Estimates for ideal, clean interfaces

film of cubic Ir (100) on orthorhombic BaB2Se6 (001) | surrogate r2SCAN+rVV10 (remark: this method failed a lab check: work of separation) | work of separation (WoS) 2 J m⁻²
Al-terminated AlB2 (0001)–Hf (0001) interface | surrogate r2SCAN+rVV10 (remark: this method has passed no lab check, and failed one on pairs that react) | interfacial cleavage energy 3.8 J m⁻²
film of hexagonal Dy (10-11) on cubic ZrO2 (111) | surrogate r2SCAN+rVV10 (remark: this method failed a lab check: work of separation) | work of separation (WoS) 2 J m⁻²
film of hexagonal Mg (0001) on cubic ZnAl2O4 (111) | surrogate r2SCAN+rVV10 (remark: this method failed a lab check: work of separation) | work of separation (WoS) 2.3 J m⁻²
C-terminated Ti3AlC (001)–Au (001) interface | surrogate r2SCAN+rVV10 (remark: this method has passed no lab check, and failed one on pairs that react) | interfacial cleavage energy 2.7 J m⁻²
film of rhombohedral NaNO3 (10-14) on rhombohedral InF3 (10-14) | surrogate r2SCAN+rVV10 | work of separation (WoS) 1 J m⁻²
film of tetragonal Sr2Nb5O9 (001) on orthorhombic CaAg (001) | surrogate r2SCAN+rVV10 | work of separation (WoS) 1.6 J m⁻²
film of cubic ZrRh3 (100) on tetragonal Pd4Se (001) | surrogate r2SCAN+rVV10 | work of separation (WoS) 4.1 J m⁻²
film of orthorhombic IrSi (101) on A-type Nd2O3 (0001) | surrogate r2SCAN+rVV10 (remark: this method failed a lab check: work of separation) | work of separation (WoS) 1.5 J m⁻²
film of cubic LaPd3 (100) on cubic BaSnO3 (100) | surrogate r2SCAN+rVV10 (remark: this method failed a lab check: work of separation) | work of separation (WoS) 3.4 J m⁻²
film of cubic ZrMo2 (110) on hexagonal HfB2 (10-11) | surrogate r2SCAN+rVV10 | work of separation (WoS) 4.5 J m⁻²
film of δ-Ni2Si (001) on orthorhombic PdSi (011) | surrogate r2SCAN+rVV10 | work of separation (WoS) 2.9 J m⁻²
film of rock-salt LaBi (100) on L12 ScRh3 (111) | surrogate r2SCAN+rVV10 | work of separation (WoS) 2.3 J m⁻²
film of pyrite-type CuS2 (100) on ferroelectric orthorhombic ZrO2 (100) | surrogate r2SCAN+rVV10 (remark: this method failed a lab check: work of separation) | work of separation (WoS) 0.4 J m⁻²
corundum-type In2O3 (11−20)–Ir (111) interface | surrogate r2SCAN+rVV10 (remark: this method failed a lab check: a work of adhesion's change between two substrates) | interfacial cleavage energy 1.7 J m⁻²
I4/mmm XeF2(101) on P4/nmm NdSF(001) | surrogate r2SCAN+rVV10 | work of separation (WoS) 0.7 J m⁻²
film of tetragonal TaP (001) on cubic SrS (100) | surrogate r2SCAN+rVV10 (remark: this method failed a lab check: work of separation) | work of separation (WoS) 1.4 J m⁻²
film of C40 TaGe2 (10-11) on cubic PdCu3 (100) | surrogate r2SCAN+rVV10 | work of separation (WoS) 3.1 J m⁻²
R-3m Bi(0001) on Pm-3m YMg(100) | surrogate r2SCAN+rVV10 | work of separation (WoS) 1.8 J m⁻²
film of monoclinic Ta2O5 (100) on rhombohedral RbErS2 (10-14) | surrogate r2SCAN+rVV10 | work of separation (WoS) 0.7 J m⁻²
film of orthorhombic IrGe (001) on CrB-type NiB (110) | surrogate r2SCAN+rVV10 | work of separation (WoS) 3 J m⁻²
film of cubic FeCo (110) on cubic ZrC (100) | surrogate r2SCAN+rVV10 | work of separation (WoS) 2.9 J m⁻²
film of cubic PbSe (111) on MoSi2-type OsAl2 (101) | surrogate r2SCAN+rVV10 | work of separation (WoS) 1.8 J m⁻²
film of AlB2-type ThNi2 (10-10) on tetragonal Zr5Te4 (100) | surrogate r2SCAN+rVV10 | work of separation (WoS) 2.5 J m⁻²
film of tetragonal MnIr (110) on hexagonal NbN (10-12) | surrogate r2SCAN+rVV10 | work of separation (WoS) 4.2 J m⁻²
Im-3m Ta(100) on P4/mmm CuAu(101) | surrogate r2SCAN+rVV10 | work of separation (WoS) 3.8 J m⁻²
P-6m2 MoP(10-10) on Fm-3m NaBr(100) | surrogate r2SCAN+rVV10 (remark: this method failed a lab check: work of separation) | work of separation (WoS) 0.2 J m⁻²
film of orthorhombic LaScO3 (100) on cubic ScF3 (110) | surrogate r2SCAN+rVV10 | work of separation (WoS) 2.1 J m⁻²
film of δ-Ni2Si (001) on orthorhombic Pt2Ge3 (100) | surrogate r2SCAN+rVV10 | work of separation (WoS) 3.1 J m⁻²
film of rhombohedral CaCN2 (11-20) on zircon-type TbAsO4 (100) | surrogate r2SCAN+rVV10 | work of separation (WoS) 0.9 J m⁻²
film of tetragonal TiAl (001) on orthorhombic PdP2O6 (210) | surrogate r2SCAN+rVV10 (remark: this method failed a lab check: work of separation) | work of separation (WoS) 4 J m⁻²
I-42d SiO2(001) on I-42m Zr3GeO8(001) | surrogate r2SCAN+rVV10 | work of separation (WoS) 2.7 J m⁻²